Estimates, from a fitted model

For each compound: ML-estimated elastic constant C12 [GPa]; ML-estimated melting point [K]; ML-estimated bulk modulus B [GPa]; ML-estimated modulus of rigidity [GPa]; ML-estimated hardness [gigapascals]
Cr₂Cs₃K₂Br₃O₁₃ = 14.4 730 19.8 9.7 1.38
Pt₀.₄₂Rh₀.₅₈ = 206 1987 273 117 1.12
CdK₂F₄ = 26.3 1120 40.2 17.3 0.98
CuCoAu = 124 1233 160 49.2 2.77
Ag₄ICl₃ = 33.9 696 36.2 6.4 0.163
Ti₀.₇₁V₀.₂₉ = 99 1539 112 32.3 2.88
Pb3BaNb2O9 = 56 1415 67 37.8 3.94
TbP₇O₁₉ = 22.3 1053 47.9 30.7 5.5
Hf0.69Y0.31O1.909 (Fm-3m) = 99 2757 178 99 11.7
Fe₀.₉₈Mn₀.₀₂O₂H₂ = 42.2 842 49.5 29.3 2.96
SrRbCl₃ = 10.2 1031 21.9 10.5 0.338
Al₂Gd₄S₂O₇ = 91 2153 131 68 7.3
Mn₄Ga₂SiSn₃O₁₅ = 107 1673 153 63 8.5
Gd(AgB)2 = 68 1554 110 52 4.90
CsKH2 = 4.47 745 11.0 8.6 0.90
LuRb₂KBr₆ = 8.5 1032 14.8 7.4 0.369